Machine-learning estimates, not calculations

1. α-Al2O3, Be_Al substitutional defect in the first coordination shell of one C atom in an interstitial position: ML-estimated HSE06 (remark: shallow levels aren't counted) transition level above valence band (-2/-3) 6.04 eV